Properties predicted by machine learning for real and hypothetical materials (not calculations)

| formula | symmetry | case | method | remark | result |
|---|---|---|---|---|---|
| AuBa$_{3}$Ga | No. 69 | - | ML-r2SCAN | - | bulk modulus 22 GPa |
| Ag$_{4}$Ca$_{3}$La$_{2}$(10$\bar{1}$3) slab | No. 164 | - | ML-r2SCAN | - | surface energy 0.7 J/m2 |
| CdGa$_{2}$P$_{4}$Si | No. 111 | - | ML-GW (G₀W₀@r2SCAN) | - | estimated band gap 2.0 eV |
| Nb$_{2}$ScSi$_{2}$ | No. 127 | Sc/Nb site exchange, charge: 0 | ML-r2SCAN | - | energy to exchange two nearby atoms 1.0 eV |
| GeO$_{6}$Sn$_{2}$ | No. 136 | neutral oxygen vacancy, O-rich growth conditions | ML-r2SCAN | - | formation energy 4.4 eV |
| In$_{0.3125}$Ga$_{0.6875}$As$_{0.75}$Sb$_{0.25}$/Mg$_{0.5625}$Cd$_{0.4375}$S heterostructure, (110) orientation, at the in-plane lattice constant of InP | - | - | ML-HSE06 with spin–orbit coupling | this method failed a lab check | electron barrier from the first layer into the second 0.3 eV |
| Ca(111) on GaN(10−10) (wurtzite structure) | - | - | ML-r2SCAN+rVV10 | this method failed a lab check | work of separation 2.0 J/m² |
| single-layer Bi$_{2}$Se$_{3}$/Pd(111) interface | - | - | ML-r2SCAN+rVV10 with HSE06 band edges | this method failed a lab check | electron barrier -0.5 eV |
| Ba3CaSbNbO9 | P3m1 | (01-11) surface | ML-r2SCAN | - | surface energy 1.1 J/m2 |
| C$_{8}$H$_{12}$O$_{4}$(111) slab | No. 2 | - | ML-r2SCAN | - | surface energy 0.1 J/m2 |
| Co$_{6}$Fe$_{9}$Ge$_{5}$Mn$_{6}$ | No. 25 | - | ML-r2SCAN | - | formation energy -0.1 eV/atom |
| B$_{12}$CNaP | No. 1 | - | ML-HSE06 | - | electronic permittivity 6.7 |
| R-3m Sr3P2O8(01-12) on P-3m1 SrZn2As2(0001) | - | - | ML-r2SCAN+rVV10 with HSE06 band edges | - | valence offset (film less substrate) -3.9 eV |
| AlFeLiNi$_{3}$(11$\bar{2}$0) slab | No. 156 | - | ML-r2SCAN | - | work function 4.4 eV |
| Sn$_{0.125}$Ge$_{0.875}$/Ge$_{0.375}$Si$_{0.625}$ heterostructure, (001) orientation, at the in-plane lattice constant of Si | - | - | ML-HSE06 with spin–orbit coupling | this method failed a lab check | electron barrier from the first layer into the second -0.1 eV |
| K3Rb3Sn2Cl12 | R-3 | - | ML-r2SCAN+rVV10 | - | mean electron effective mass 2.4 m_e |
| RhO2 | C2/c | O migration by the vacancy mechanism, charge: -2, path: the easiest | ML-HSE06 on a learned potential's paths | - | migration barrier 1.7 eV |
| TlPTeS2 | Immm | - | ML-r2SCAN+rVV10 | - | estimated band gap 1.0 eV |
| iridium | No. 194 | $\mathrm{Ir_{i}}$ migration, path: the easiest | ML-r2SCAN on a learned potential's paths | - | migration barrier 0.8 eV |
| arsenic-tellurium-selenium-sulfur glass (19 at.% As, 37 at.% Te, 14 at.% Se and 30 at.% S) | - | - | ML-r2SCAN with HSE06's shift | a learned potential made the glass; this method failed a lab check | estimated Tauc gap 0.9 eV |
| Pb$_{0.5}$Ba$_{0.5}$HfO$_{3}$/BaSnO$_{3}$ heterostructure, (001) orientation, at the in-plane lattice constant of PrScO$_{3}$ | - | - | an ML model of a dielectric-dependent hybrid with spin–orbit coupling | this method failed a lab check | hole barrier from the first layer into the second 1.1 eV |
| As2O5 | Pmn21 | - | ML-r2SCAN+rVV10 | - | bulk modulus 101 GPa |
| LaTcGe | P4/nmm | (001) surface | ML-r2SCAN | - | surface energy 0.4 J/m2 |
| CdZn2BeTe4 | P-1 | - | ML-r2SCAN+rVV10 | - | shear modulus 24 GPa |